A substitutional N impurity at the Se site ($\mathrm{N_{Se}}$) in Se3 Sn2 in P2$_{1}$/c (growth conditions most conducive to defect formation) was studied in ML-r2SCAN+rVV10 with HSE06 band edges (remark: further charges may be stable), where its defect formation energy at mid-gap equals 2.51 eV.

Interstitial H in In3GaO6 in Ia-3 was studied in an ML model of the study of a defect (r2SCAN, against HSE06's band edges) (remark: further charges may be stable), where its E$_{form}$ (mid-gap Fermi level, growth conditions favoring the defect) equals -0.36 eV.

Be on B's site in MgSn(BO3)2 in R-3 (in the growth that favours it most) was studied in ML-r2SCAN with HSE06 band edges (remark: further charges may be stable), where its defect formation energy at mid-gap equals 1.15 eV.

An O-site vacancy ($\mathrm{V_{O}}$) in Hf1 O2 in P2$_{1}$/c (growth conditions most conducive to defect formation) was studied in ML-r2SCAN with HSE06 band edges (remark: further charges may be stable), where its defect formation energy at mid-gap equals -0.87 eV.

Within an ML model of the study of a defect (r2SCAN+rVV10, against HSE06's band edges, with one trapped carrier's self-interaction removed), Sn on Bi's site in La3Bi5O8I8 in P4mm (remark: further charges may be stable) is found to have an E$_{form}$ (mid-gap Fermi level, growth conditions favoring the defect) of 1.32 eV.

A native P interstitial ($\mathrm{P_{i}}$) in Ca1 Mg2 P2 in P$\bar{3}$m1 (growth conditions most conducive to defect formation) was studied in ML-r2SCAN with HSE06 band edges (remark: further charges may be stable), where its defect formation energy at mid-gap equals 2.55 eV.

Within ML-r2SCAN with HSE06 band edges, a Ga-site vacancy ($\mathrm{V_{Ga}}$) in As8 B15 Ga1 P8 in C2 (growth conditions most conducive to defect formation) (remark: further charges may be stable) is found to have a defect formation energy at mid-gap of 3.07 eV.

Al on Mg's site in MgCdTe2 in P3m1 (in the growth that favours it most) was studied in ML-r2SCAN+rVV10 with HSE06 band edges (remark: further charges may be stable), where its defect formation energy at mid-gap equals 0.03 eV.

Within an ML model of the study of a defect (r2SCAN+rVV10, against HSE06's band edges), H in an interstitial position ($\mathrm{H_{i}}$) in Se1 Si1 Te1 in P2$_{1}$/c (remark: further charges may be stable) is found to have an E$_{form}$ (mid-gap Fermi level, growth conditions favoring the defect) of 1.65 eV.

Cu on Ge's site in CdGeAsP in I212121 (in the growth that favours it most) was studied in ML-r2SCAN with HSE06 band edges (remark: further charges may be stable), where its defect formation energy at mid-gap equals 1.75 eV.

Within ML-r2SCAN with HSE06 band edges, a substitutional O impurity at the Sb site ($\mathrm{O_{Sb}}$) in Pd1 Sb1 Y1 in F$\bar{4}$3m (growth conditions most conducive to defect formation) (remark: further charges may be stable) is found to have a defect formation energy at mid-gap of 4.14 eV.

Within ML-r2SCAN with HSE06 band edges, a substitutional N impurity at the O site ($\mathrm{N_{O}}$) in O3 Sr2 Zn1 in Pnma (growth conditions most conducive to defect formation) (remark: further charges may be stable) is found to have a defect formation energy at mid-gap of 2.25 eV.